As a reference point, LaFeGe has an ML-estimated hardness of 693 HV.
Slide 4: Y3Sn at a glance
ML-estimated H_V: 1.4 GPa
Similarly, the ML-estimated microhardness of NdAl1.0735Ga0.0565Ge0.88 is 1.19 GPa.
Re: ML-estimated Vickers hardness of La0.5Lu2.5NbO7
It's 11.2 gigapascals.
The ML-estimated nanoindentation hardness associated with Ce2Cu3Ge5 is 4.92 gigapascals.